Predictions of a model fitted to DFT for real and hypothetical materials:

Calculations on a (01-1) slab of HfRb2H6O6 (P-1) (from the bulk band edges) with ML-r²SCAN+rVV10 yield an electron affinity (EA) of 0.07 eV. Calculations on a (021) slab of SrCaBO3F (Cm) (from the bulk band edges) with ML-HSE06 yield an electron affinity (EA) of 0.19 eV. With ML-HSE06, we obtain for a (001) slab of Y3SbO7 (Cmcm) (from the bulk band edges) an electron affinity (EA) of 1.11 eV. Calculations on a (111) slab of NiY2SiO6 (Amm2) (from the bulk band edges) with ML-r²SCAN+U yield an electron affinity (EA) of 2.52 eV. With ML-HSE06, we obtain for a (100) slab of MoNiCu2O6 (I4/m) (from the bulk band edges) an electron affinity (EA) of 4.85 eV. Calculations on a (010) slab of BeSr2AsP (Cmc2_1) (from the bulk band edges) with ML-HSE06 yield an electron affinity (EA) of 1.50 eV. Calculations on the (100) surface of HgCdSe2 (Pmn21) (from the bulk band edges) with ML-HSE06 yield an electron affinity (EA) of 5.24 eV. With ML-r2SCAN, we obtain for a (010) slab of LiOH·H2O (C2/m) (from the bulk band edges) an electron affinity (EA) of 0.51 eV. Calculations on a (110) slab of YSr4CsAs4 (Pmn2_1) (from the bulk band edges) with ML-HSE06 yield an electron affinity (EA) of 1.25 eV. With ML-HSE06, we obtain for a (110) slab of ScNdO3 (Pa-3) (from the bulk band edges) (remark: 4f levels left out) an electron affinity (EA) of 0.41 eV. Calculations on a (110) slab of WZnRa2O6 (Fm-3m) (from the bulk band edges) with ML-r2SCAN yield an electron affinity (EA) of 2.81 eV. With ML-r2SCAN, we obtain for a (111) slab of Sr3N2 (Ia-3) (from the bulk band edges) an electron affinity (EA) of 1.16 eV. With ML-HSE06, we obtain for a (0001) slab of ScBaLiF6 (P-31c) (from the bulk band edges) an electron affinity (EA) of -0.54 eV. Calculations on the (100) surface of RuPS (P21/c) (from the bulk band edges) with ML-HSE06 yield an electron affinity (EA) of 4.63 eV. Calculations on the (110) surface of Sr3Sc(CO3)F7 (Cmcm) (from the bulk band edges) with ML-r2SCAN yield an electron affinity (EA) of 0.69 eV. With ML-r2SCAN, we obtain for a (001) slab of Al2Ag2Se3S (C2) (from the bulk band edges) an electron affinity (EA) of 4.07 eV. With ML-HSE06, we obtain for the (010) surface of NaMnInSe3 (Cm) (from the bulk band edges) an electron affinity (EA) of 3.78 eV. Calculations on a (110) slab of ordered In1.75Al0.25O3 (C2/c) (from the bulk band edges) with ML-r2SCAN yield an electron affinity (EA) of 4.47 eV. Calculations on a (001) slab of GeCrF5 (Immm) (from the bulk band edges) with ML-r²SCAN+U yield an electron affinity (EA) of 4.67 eV. With ML-HSE06, we obtain for a (100) slab of VSn2SbO6 (Fm-3m) (from the bulk band edges) an electron affinity (EA) of 3.22 eV. Calculations on a (10-10) slab of WNi2O6 (P-3) (from the bulk band edges) with ML-r2SCAN yield an electron affinity (EA) of 6.31 eV. Calculations on the (100) surface of MnMgP4O12 (C2/c) (from the bulk band edges) with ML-HSE06 yield an electron affinity (EA) of 2.15 eV. With ML-r²SCAN+U, we obtain for the (101) surface of Sr2FeMoO6 (I4/m) (from the bulk band edges) an electron affinity (EA) of 2.69 eV. With ML-HSE06, we obtain for the (0001) surface of NaY6Zr2N9 (P-6m2) (from the bulk band edges) an electron affinity (EA) of 0.83 eV.